Throughout this document, values are a machine-learned model's estimates of what the named functional would produce, not calculations or measurements. Some random noise has been added.

We report the ML-predicted r²SCAN energy of segregation (dopant at the optimal interface site minus dopant in the semiconductor) for the Sb_Ge substitutional defect at the boundary between Ge (111) and a film of Ni$_3$Ge (remark: an idealized interface) as -1.64 eV.
The ML-predicted HSE value of the interstitial trapping energy (energy before capture minus energy after, neutral charge states throughout) for one Cl atom in an interstitial position attached to a vacancy decorated with one As on adjacent substitutional sites in Si is about 3.92 eV.
Note that the ML-predicted HSE binding energy (positive if they attract) (between neutral defects) for a H_O-Al_Zn pair in InGaZnO₄ (P2/m, ordered alloy structure) is 0.2 eV.
Within ML-predicted r²SCAN+rVV10, the work of separation (relaxed separated slabs minus the joined interface, per unit area, with the impurity on its preferred side) for the Os (0001)-on-C-terminated tungsten carbide-structured WC (0001) interface carrying Mg impurities at 8.0e14 cm⁻² (remark: this method has passed no lab check, and failed one on pairs that react) comes to about 2.5 J/m².
For Mg on Mo's site next to interstitial F in 2H-MoS2 (P63/mmc), the association energy (positive = bound) for neutral pair from neutral constituents at the ML-predicted HSE level of theory is 0.86 eV.
The short answer is that the ML-predicted HSE binding energy (positive if they attract) (between neutral defects) for a pair made of the molybdenum interstitial and cadmium at a substitutional site in diamond cubic Si is 1.76 eV.
The binding energy for neutral defects (energy cost of separating the pair) obtained with ML-predicted HSE for Cl on O's site next to Cl on O's site in cubic Sc2O3 (Ia-3) is -0.1 eV.
For a vacancy decorated with one Sn and one S on adjacent substitutional sites in diamond cubic silicon (Fd-3m, no. 227), the total association energy (energy released when the vacancy and all dopants come together, all species neutral) expected from ML-predicted HSE is about 3.61 eV.
For Au (111) on fluorite-structured SrF$_2$ (111) with Cl at a coverage of 0.15 ML between them (remark: this method failed a lab check: a work of adhesion's change between two substrates), ML-predicted r²SCAN+rVV10 gives the interfacial work of separation (both surfaces relaxed, impurity retained by the one that binds it more strongly) as 0.43 J/m².
In the ML-predicted r²SCAN description of the Ca (111)-on-Al-terminated 211 MAX-structured Ti$_2$AlC (0001) interface carrying 10.3 atoms/nm² of B (remark: not checked against measurements), the separation energy per unit area (after relaxation, impurity kept on the side that minimizes the energy) is 1.40 J/m².
Question: For an overlayer of Rh (001) on monazite-structured LaPO$_4$ (010) with S at 8.1 atoms per nm² at the buried interface (remark: this method failed a lab check: a work of adhesion's change between two substrates), what is the relaxed work of adhesion in ML-predicted r²SCAN+rVV10? Answer: about 0.60 J/m².
Checked the ML-predicted r²SCAN+rVV10 relaxed work of separation for the interface between Al$_3$Sc (111) and SiC (11$\bar{2}$0) (4H type) containing a sheet density of 4.7e14 Cr atoms per cm² (remark: this method failed its lab check) and got 3.07 J/m².
Note that the ML-predicted HSE binding energy Eb (neutral pair from neutral constituents, positive = bound) for a vacancy of N next to Ge on B's site in BN (F-43m) is 4.02 eV.
For reference, the ML-predicted r²SCAN+rVV10 work of separation after relaxation for the interface between Ag (001) and rutile-structured MgF$_2$ (100) containing O at a dose of 1.3e15 cm^-2 (remark: this method failed a lab check: a work of adhesion's change between two substrates) is 0.3 J/m².
Within the ML-predicted HSE approximation, the binding energy of the complex (neutral defects, energy cost of separating the pair) for a pair made of substitutional sodium and an interstitial palladium atom in Ge takes the value about 2.3 eV.
The table lists the ML-predicted HSE binding energy of the added interstitial for one Ti atom in an interstitial position held at a vacancy whose nearest neighbours include two Mg in diamond-cubic Ge (remark: all defects neutral) as about 1.6 eV.
According to ML-predicted r²SCAN, the interfacial segregation energy (energy at the preferred interface site, taking the semiconductor interior as zero) for interstitial Co at the buried interface of Ca-covered Ge (001) (remark: an idealized interface) equals -1.56 eV.
Entry for NiAl (110) on fluorite-structured NiSi$_2$ (110) with O at a dose of 1.2e15 cm^-2 between them (remark: not checked against measurements): ML-predicted r²SCAN relaxed separation energy per unit area = 0.6 J/m².
